YAlGa4CoW [P3m1] / ML-r2SCAN / maximum plasma frequency: 3.61 eV
LaZrVAs2 [P4/mbm] / ML-r2SCAN / maximum plasma frequency: 2.48 eV
Nb2RhIr5 [Pbam] / ML-r2SCAN / maximum plasma frequency: 5.10 eV
La12Zn5Au [Immm] / ML-r2SCAN / maximum plasma frequency: 1.88 eV
ThPtSn [P-62m] / ML-r2SCAN / maximum plasma frequency: 2.64 eV
Pd2Sn [Pnma] / ML-r2SCAN / maximum plasma frequency: 5.57 eV
Sr2RhTa6 [P-3m1] / ML-r2SCAN / maximum plasma frequency: 3.87 eV
Ba3LaHf2O9 [P-3m1] / ML-r2SCAN / maximum plasma frequency: 1.27 eV
Mo10Si6Ge [P-31m] / ML-r2SCAN / maximum plasma frequency: 3.78 eV
Ba2Au3PdSn4 [P-4m2] / ML-r2SCAN / maximum plasma frequency: 5.12 eV
Ti6Mn2In14Ru7 [P-6m2] / ML-r2SCAN / maximum plasma frequency: 2.64 eV
Ni3Bi2 [Pm] / ML-r2SCAN / maximum plasma frequency: 4.14 eV